Crystal, Space group, System, Method, Remark, Result
CaTe₃, P4̄2₁m, -, ML-r2SCAN+rVV10, without LO-TO splitting, top optical phonon 183 cm-1
Na16BeF18, C222, temperature: 300, ML-DFT-r2SCAN, -, mean lattice thermal conductivity with one isotope of each element at 300 K by the Boltzmann equation in r2SCAN 2.34 W/(m K)
CuS₄TlZn₂, I4̄2m, substitutional Fe on the Zn site, ML-DFT-HSE06, further charges may be stable, transition level above valence band (+1/0) 0.36 eV
crystalline Ti3Al on amorphous HfO2, -, -, ML-DFT-r2SCAN, a learned potential made the glass, unrelaxed work of separation 4.02 J/m²
film of Sr₄As₂O(101) on Sr₃GaN₃(0001), -, -, ML-r2SCAN+rVV10 with HSE06 band edges, -, valence offset (film less substrate) 0.90 eV
Nb3In on Ga2AsP(001), -, -, ML-r2SCAN with HSE06 band edges, this method failed a lab check, electron barrier 0.98 eV
glassy Hf₀.₅₈Ta₀.₄₂O₂.₂₁, -, -, ML-r2SCAN with HSE06's shift, a learned potential made the glass; this method failed a lab check, estimated Tauc gap 4.87 eV
F₆Sr₂Zn, P2₁/c, (010) face, ML-DFT-PBEsol, -, ionization energy 7.55 eV
NdO₆Y₃, C2/c, -, ML-DFT-r2SCAN, -, static permittivity 14.2
film of MgAl₂Se₄(0001) on Cu₂HgSiSe₄(010), -, -, ML-r2SCAN+rVV10 with HSE06 band edges, -, valence offset (film less substrate) 0.18 eV
β-Al₀.₂₅In₀.₂₅Ga₁.₅O₃/β-(InₓGa₁₋ₓ)₂O₃ (x = 0.25) heterojunction on a (001) β-Al₀.₅Ga₁.₅O₃ substrate, -, -, an ML model of a dielectric-dependent hybrid with spin–orbit coupling, this method failed a lab check, hole barrier from the first layer into the second -0.13 eV
manganese (Mn), P4₁32, dilute limit of As doping, ML-DFT-r2SCAN, -, heat of solution from its element -0.61 eV
CsI2Cl, R3m, -, ML-DFT-HSE06, -, estimated band gap 2.65 eV
amorphous Cu69Y23Hf8 oxide, -, -, ML-r2SCAN+rVV10, a learned potential made the glass, Young's modulus 91 GPa
CaO₂Sr, I4₁/amd, "(001) face, from the bulk band edges", ML-DFT-r2SCAN, -, ionization energy 4.01 eV
GeOSr₃, P6₃cm, -, ML-GW (G₀W₀@r2SCAN), -, estimated band gap 1.10 eV
double-layer MgPTe₃, -, -, ML-r2SCAN+rVV10, this method failed a lab check, work of separation 0.247 J/m²
Cs3Ce2Y2Mg6Br25, C2/m, -, ML-r2SCAN+rVV10, -, bulk modulus 18.4 GPa
SiS2, P21/c, Al on Si's site, ML-r2SCAN with HSE06 band edges, further charges may be stable, transition level above valence band (0/-1) 1.08 eV
interface between V₃B₂ and GaN(101̄0), -, -, ML-r2SCAN with HSE06 band edges, this method failed a lab check, electron barrier 0.81 eV
ThPtAl4, Cmcm, -, ML-DFT-r2SCAN, -, estimated band gap 0.00 eV
MgV6Zn2Sb2O16, C2221, -, ML-r2SCAN+U, -, mean electron mass 14.0 m_e
Y14Ga3Co7CuRh7, Pmm2, -, ML-DFT-r2SCAN, -, bulk modulus 91 GPa
"glassy AlHfSiOxNy (Al:Hf:Si = 74:17:9, O:N = 46:54)", -, -, ML-r2SCAN+rVV10, a learned potential made the glass, formation energy -2.21 eV/atom
Fe₄IrPd, C2/m, -, ML-DFT-r2SCAN, -, estimated band gap 0.00 eV
Pca21 PtGeSe(010) on F-43m TiNiSn(100), -, -, ML-r2SCAN+rVV10 with HSE06 band edges, -, valence offset (film less substrate) 0.05 eV
MgCdO2, Cm, Ga on Cd's site, ML-r2SCAN with HSE06 band edges, further charges may be stable, transition level above valence band (+1/0) 2.39 eV
GaPd₅W₄, P4/mmm, -, ML-DFT-r2SCAN, -, plasma frequency 5.22 eV
Cu₃Al/amorphous SiO₂ interface, -, -, ML-DFT-r2SCAN, a learned potential made the glass; this method failed a lab check, effective work function 4.12 eV
Re dissolved in Cu at 700 K, -, -, ML-DFT-r2SCAN, -, free energy of segregation to grain boundaries -0.26 eV
yttrium carbodiimide (Y₂(CN₂)₃), C2/m, "B interstitial, optimal growth conditions for forming the defect", ML-r2SCAN with HSE06 band edges, further charges may be stable, formation energy with Fermi level in mid gap 2.70 eV
AgIn₃La₆Se₁₂Te₂, P3, substitutional Nb on the Te site, ML-r2SCAN+rVV10 with HSE06 band edges, further charges may be stable, transition level above valence band (+1/0) 1.06 eV